Within ML-HSE06 with spin-orbit coupling where it matters, over all directions, Ba3 Ga2 O6 (R3) (carriers: electrons) is found to have an electron effective mass of 0.43 m0.

Within ML-r²SCAN, a dilute Ru solute in Sn (Fd-3m) is found to have an enthalpy of dissolution of the solute from its elemental form of 2.07 eV.

Within an ML model of a dielectric-dependent hybrid + SOC, the SrZrO3/KNbO3 heterojunction, strained to LaScO3 (001) (remark: this method failed a lab check) is found to have a ΔEc (KNbO3 relative to SrZrO3) of -2.49 eV.

Within ML-r²SCAN, Cs2 Mo5 O16 (C2/c) is found to have an electron effective mass of 8.2 m0.

Within ML-r²SCAN, Mo5 O24 Ti3 Y2 (P1) is found to have an optical dielectric constant calculated with r2SCAN of 4.27.

Within ML-r2SCAN+rVV10, a-NbMgSiOx (Nb:Mg:Si = 66:22:12) (remark: a learned potential made the glass) is found to have an E_form of -2.89 eV per atom.

The (211) surface of Mo6OsSi (Pm-3) was studied in ML-r²SCAN, where its WF equals 4.33 eV.

Ba migration by the vacancy mechanism in Ba5VN5 (Pbcm) (charge: 2, path: the easiest) was studied in ML-HSE06 on a learned potential's paths, where its migration energy barrier equals 0.83 eV.

Mg(0001) (P6_3/mmc)/InNbO4(110) (P2/c) was studied in ML-r2SCAN+rVV10 with HSE06 band edges (remark: this method failed a lab check), where its n-SBH equals 0.55 eV.

Within ML-r²SCAN, Ni1 O5 Zr2 (P4_2/mbc) is found to have an optical dielectric constant calculated with r2SCAN of 5.02.

a-SiPOx (Si:P = 56:44) was studied in ML-r²SCAN (remark: a learned potential made the glass), where its low-frequency dielectric constant equals 4.32.

the Sc(0001)–tetragonal zirconia-structured ZrO2(001) interface was studied in ML-r2SCAN+rVV10 with HSE06 band edges, where its n-SBH equals 0.83 eV.

Within ML-HSE06 + SOC, the HgZnS (Hg content 18.75%)/Hg0.4375Zn0.5625S0.875Se0.0625Te0.0625 heterojunction, strained to GaAs (001) (remark: this method failed a lab check) is found to have a ΔEv (Hg0.1875Zn0.8125S relative to Hg0.4375Zn0.5625S0.875Se0.0625Te0.0625) of -0.28 eV.

Cs1 Ga1 In5 Pt3 (P-6) was studied in ML-r2SCAN+rVV10, where its formation energy from the elements equals -0.46 eV per atom.

Within ML-r2SCAN+rVV10, Fd-3m TiW(110) [bcc (110)] on Cmcm La3TaO7(001), fit 2 (remark: this method failed a lab check) is found to have an interface separation energy of 2.16 J m⁻².

the Cd(0001)–CeO2(111) interface was studied in ML-r2SCAN+rVV10 (remark: this method failed a lab check), where its work of interfacial separation per unit area equals 0.78 J m⁻².